Machine-learning estimates, not calculations

ML-r2SCAN+rVV10 predicts that a Ca(111)/LiGaO2(100) (β-NaFeO2 structure) stack (remark: this method failed a lab check: a work of adhesion's change between two substrates) has an ideal work of separation (W_sep) of 2.3 J/m². ML-r2SCAN+rVV10 predicts that R-3 MgTiO3(01-12) on P-43m Cu3TaS4(110) has a separation work of 0.7 J/m². ML-r2SCAN+rVV10 gives I4/m Ti5Te4(110) on P-62m Pd2Si(11-21) a separation work of 1.4 J/m². ML-r2SCAN+rVV10 predicts that trigonal TiTe2(0001) on top of cubic LaPt2(100) has a separation work of 1.4 J/m². ML-r2SCAN+rVV10 gives tetragonal NbP(001) on top of skutterudite IrAs3(100) (remark: this method failed a lab check: work of separation) a separation work of 3.2 J/m². ML-r2SCAN+rVV10 predicts that bcc Na(110) on top of rhombohedral MoB2(10-11) has a separation work of 1.8 J/m². ML-r2SCAN+rVV10 predicts that I4/m Ti4O5(001) on F-43m YNiSb(110) (remark: this method failed a lab check: work of separation) has a separation work of 2 J/m². ML-r2SCAN+rVV10 predicts that rhombohedral KYS2(0001) on top of cubic Ge(100) has a separation work of 0.3 J/m². ML-r2SCAN+rVV10 predicts that cubic Bi4Si3O12(100) on top of rhombohedral KLaO2(10-14) has a separation work of 0.6 J/m². ML-r2SCAN+rVV10 predicts that cubic TaIr3(110) on top of tetragonal Ti2N(110) has a separation work of 5.7 J/m². ML-r2SCAN+rVV10 gives α-W(110) on top of cubic HfRu(111) a separation work of 4.9 J/m². ML-r2SCAN+rVV10 gives a Sr(001)/B-terminated VB2(0001) (aluminium diboride structure) stack (remark: this method has passed no lab check, and failed one on pairs that react) an ideal work of separation (W_sep) of 2.6 J/m².